# Surrogate-model predictions for materials that may not exist (not calculations)

According to ML-DFT (r2SCAN), the a-SiO2/a-HfO2 interface with Dy–Ho oxide interlayer (cation ratio 50:50, total cation dose 10.9×10¹⁴ cm⁻²) (remark: a learned potential made the glass; this method failed a lab check; the HfO2 is largely crystalline) has a threshold shift of -0.361 V.
At the ML-DFT (r2SCAN) level, the a-SiO2/a-HfO2 interface with Te–Ca oxide interlayer (cation ratio 50:50) (remark: a learned potential made the glass; this method failed a lab check; the HfO2 is largely crystalline) shows a threshold shift of -0.760 V.
According to ML-DFT (r2SCAN), the a-SiO2/a-HfO2 interface with Gd–W oxide interlayer (cation ratio 50:50) (remark: a learned potential made the glass; this method failed a lab check; the HfO2 is largely crystalline) has a threshold shift of -0.251 V.
At the ML-DFT (r2SCAN) level, amorphous SiO2/HfO2 with an oxide layer of 75% Al and 25% Y (remark: a learned potential made the glass; this method failed a lab check; the HfO2 is largely crystalline) shows a threshold shift of -0.021 V.